Values estimated by a neural network for possibly hypothetical materials:

Crystal; Symmetry; System; Method; Remark; (0/1−) acceptor level above the valence band [eV]
Cu2GaO4Sc; P-3m1; point defect Au(Sc); ML-HSE06 hybrid DFT; further charges may be stable; 0.91
ZrS2; R3m; interstitial H; ML-HSE06 hybrid DFT; further charges may be stable; 1.70
GaN; P63mc; Mg on Ga's site; ML-PBE0; further charges may be stable; 0.34
AgGaMg2Te4; I-42m; point defect Li(Mg); ML-HSE06 hybrid DFT; further charges may be stable; 0.17
SiAs (silicon arsenide); C2/m; point defect Ge(As); ML-r²SCAN+rVV10 with HSE06 band edges; further charges may be stable; 0.20
Ba3SnGe3Se; C2/m; Sb on Se's site; ML-HSE06 hybrid DFT; further charges may be stable; 0.24
Rb2Mg(CN)4; Imma; interstitial H; ML-HSE06 hybrid DFT; further charges may be stable; 4.18
BeGa2O4; P21/m; Ga vacancy; ML-r²SCAN with HSE06 band edges; further charges may be stable; 1.54
BaHfO9Si3; P-6c2; point defect N(O); ML-DD-RSH-CAM; further charges may be stable; 4.34
Sn(SO4)2 (tin(IV) sulfate); P-3; point defect Al(S); ML-r²SCAN with HSE06 band edges; further charges may be stable; 2.25
YOF (yttrium oxyfluoride); P21/c; point defect S(F); ML-r²SCAN with HSE06 band edges; further charges may be stable; 1.89
As2SSr4; I4/mmm; point defect C(As); ML-r²SCAN+rVV10 with HSE06 band edges; further charges may be stable; 1.12
Ba2O5Y2; C2/m; point defect Br(O); ML-r²SCAN with HSE06 band edges; further charges may be stable; 4.40
GaAs (gallium arsenide); P63mc; point defect Mg(Ga); ML-r²SCAN with HSE06 band edges; further charges may be stable; 0.03
SiS2; P63/mmc; Mn on Si's site; ML-r²SCAN+rVV10 with HSE06 band edges; further charges may be stable; 1.38
GeF4; I4/mmm; F vacancy; ML-HSE06 hybrid DFT; further charges may be stable; 4.81
ordered AgGaSe0.5Te1.5; C2; point defect V(Te); ML-DD-RSH-CAM; further charges may be stable; 0.92
O8Sn6Ti; F-43m; point defect Sm(Ti); ML-r²SCAN with HSE06 band edges; "further charges may be stable; 4f levels left out"; 0.43
Al2O3 (alumina); R-3c; point defect Nb(Al); ML-HSE06 hybrid DFT; further charges may be stable; 6.52
Ag3NbS4; P-43m; point defect V(S); ML-HSE06 hybrid DFT; further charges may be stable; 2.51
Bi2CaMg2; P-3m1; point defect Fe(Mg); ML-HSE06 hybrid DFT; further charges may be stable; 0.73
BaBi2O6; P-31m; point defect C(Bi); ML-r²SCAN with HSE06 band edges; further charges may be stable; 1.92
As4In4SZn; R3m; point defect N(S); ML-HSE06 hybrid DFT; further charges may be stable; 0.02
AlLa3O6; Cmc21; point defect Mg(Al); ML-r²SCAN with HSE06 band edges; further charges may be stable; 1.03
Mg3ZnS4; P-43m; Li on Zn's site; ML-HSE06 hybrid DFT; further charges may be stable; 0.74
PO2N2; R-3m; Cl on O's site; ML-HSE06 hybrid DFT; further charges may be stable; 2.83
Mg2Cd3TeS4; I-4m2; N on S's site; ML-DD-RSH-CAM; further charges may be stable; 0.39
Ca3Cd2MgTe9Zn3; Cc; point defect Li(Ca); ML-HSE06 hybrid DFT; further charges may be stable; 0.25
Ca3Ge4; P63/m; Ga on Ge's site; ML-r²SCAN with HSE06 band edges; further charges may be stable; 0.30
AcCl3 (actinium chloride); P63/m; point defect Sr(Ac); ML-r²SCAN+rVV10 with HSE06 band edges; further charges may be stable; 1.42
Cu2S3Si; Cc; point defect As(S); ML-HSE06 hybrid DFT; further charges may be stable; 0.70
Cu2HgSeSiTe3; Cm; point defect V(Se); ML-HSE06 hybrid DFT; further charges may be stable; 0.66